La3Y6TiAu4 (P21/c)
functional: ML-r²SCAN
absorptive part of the interband relative permittivity at 1.5 eV: 26

hexagonal MnSb₃Ti₂ (P6₃/mmc)
functional: ML-r²SCAN
absorptive part of the interband relative permittivity at 1.5 eV: 21

tetragonal Al₄CaMg₈ (I4/mmm)
functional: ML-r²SCAN
absorptive part of the interband relative permittivity at 1.5 eV: 38

hexagonal Ge₂In₃IrPt₃ (P-62m)
functional: ML-r²SCAN
absorptive part of the interband relative permittivity at 1.5 eV: 22

tetragonal As₂Co₇Ta (I4/mmm)
functional: ML-r²SCAN
absorptive part of the interband relative permittivity at 1.5 eV: 35

tetragonal Ge₃MgNi₄Sr₂ (P-4m2)
functional: ML-r²SCAN
absorptive part of the interband relative permittivity at 1.5 eV: 16

orthorhombic Ba₂In₁₃Ir₄ (Cmc2₁)
functional: ML-r²SCAN
absorptive part of the interband relative permittivity at 1.5 eV: 24

monoclinic CuPdPt (C2/m)
functional: ML-r²SCAN
absorptive part of the interband relative permittivity at 1.5 eV: 31

monoclinic NiRuSe₄ (P2₁/c)
functional: ML-r²SCAN
absorptive part of the interband relative permittivity at 1.5 eV: 15

Ba2HfZn4Ga3 (P-4m2)
functional: ML-r²SCAN
absorptive part of the interband relative permittivity at 1.5 eV: 23

orthorhombic Ir₂RhSnTi₂Y₃ (Amm2)
functional: ML-r²SCAN
absorptive part of the interband relative permittivity at 1.5 eV: 23

cubic InRh₂Zr (Fm-3m)
functional: ML-r²SCAN
absorptive part of the interband relative permittivity at 1.5 eV: 17

hexagonal ordered AcBi₂Se₀.₂₅S₁.₇₅ (P-6m2)
functional: ML-r²SCAN
absorptive part of the interband relative permittivity at 1.5 eV: 8

hexagonal BaCa₂Pd₃ (P6/mmm)
functional: ML-r²SCAN
absorptive part of the interband relative permittivity at 1.5 eV: 15

tetragonal CoPd₄SnZn₂ (P4/mmm)
functional: ML-r²SCAN
absorptive part of the interband relative permittivity at 1.5 eV: 22

orthorhombic AuBa₂Pd₂ (Immm)
functional: ML-r²SCAN
absorptive part of the interband relative permittivity at 1.5 eV: 15

tetragonal Ge₂MgPtSr (I-4m2)
functional: ML-r²SCAN
absorptive part of the interband relative permittivity at 1.5 eV: 11

Ir4Te3 (I4/mmm)
functional: ML-r²SCAN
absorptive part of the interband relative permittivity at 1.5 eV: 23

monoclinic LaPtSn₂ (P2₁/m)
functional: ML-r²SCAN
absorptive part of the interband relative permittivity at 1.5 eV: 19

monoclinic Bi₂Pt₃Sr₂ (C2/m)
functional: ML-r²SCAN
absorptive part of the interband relative permittivity at 1.5 eV: 19

orthorhombic Al₄Pt₄Sc₃ (Immm)
functional: ML-r²SCAN
absorptive part of the interband relative permittivity at 1.5 eV: 24

Cr2NiGe (P4/mmm)
functional: ML-r²SCAN
absorptive part of the interband relative permittivity at 1.5 eV: 26

orthorhombic Cu₃Hf₂Mg₃ (Pmmm)
functional: ML-r²SCAN
absorptive part of the interband relative permittivity at 1.5 eV: 20

tetragonal B₂Co₂Ta (I4/mmm)
functional: ML-r²SCAN
absorptive part of the interband relative permittivity at 1.5 eV: 25